Estimates, from a fitted model

Columns: ML-estimated Vickers hardness H_V [GPa]; ML-estimated polycrystalline shear modulus [GPa]; ML-estimated bulk modulus [GPa]; ML-estimated mean atomic volume [Å³]
Fe0.07Nb0.93Au0.94, 3.88 64 190 17.06
Ti0.9Zr0.1, 2.61 43.6 100 18.15
AsNO [P21/c], 4.46 25.4 36 15.07
Al3Tl2Co3Sb8, 4.03 41.8 76 22.7
Zr0.69W0.31C, 25.4 191 260 11.97
B2Re0.56W0.44, 29.4 259 350 9.06
Ti0.1Hf0.9C [Fm-3m], 29.0 191 240 12.54
Fe3B5O12, 14.8 102 190 8.81
SmCdAgO3, 4.56 31.4 110 15.85
Mn0.25Y0.75B6, 26.3 115 180 9.16
YHfTiN3, 20.4 155 210 11.94
Cu0.66Ag0.44Pt0.83Pd0.14Bi0.97S2.96 [P212121], 1.42 20.6 57 20.8
MnSnPt0.3Rh0.7 [F-43m], 4.11 36.9 110 18.51
La2BiAsO7, 4.44 42.9 110 14.88
TlZnSb, 1.22 14.4 34 26.4
Pr3Ga5O12 [Ia-3d], 13.2 80 160 12.32
Gd4LaAl8, 4.27 49.9 72 22.1
Fe2BiAs3O12 [P63/m], 5.8 38.7 80 12.90
PCs5, 0.328 1.37 3.6 80.1
Ta6Zn7, 7.9 95 180 15.48
Ba0.8Cs0.2O2, 2.82 25.8 59 17.69
VPRu, 7.7 109 220 12.96
YbAl8Ga3.8Si1.2, 4.52 34.4 76 18.12
DyMnB4 [Pbam], 22.1 183 200 9.68